Estimated by a model fitted to DFT

ML-predicted HSE06 run on 4H-SiC (P63mc), substitutional Na on the Si site adjacent to substitutional K on the C site (remark: shallow levels aren't counted) finished: thermodynamic charge transition level (0/-1) from the valence band = 1.69 eV
surrogate HSE06 run on o-HfO2 (Pca21), P on Hf's site next to Si on Hf's site (remark: shallow levels aren't counted) finished: E_C − ε(-1/-3) = 1 eV